| compound | functional | remark | conduction band offset E$_c$(InAs$_{0.25}$P$_{0.75}$) − E$_c$(In$_{0.6875}$Ga$_{0.3125}$As$_{0.8125}$P$_{0.1875}$) [eV] |
|---|---|---|---|
| In$_{0.6875}$Ga$_{0.3125}$As$_{0.8125}$P$_{0.1875}$/InAsP (P content 75%) interface, pseudomorphic on GaP$_{0.5}$Sb$_{0.5}$(001) | ML-HSE06 + spin-orbit coupling | this method failed a lab check | 0.17 |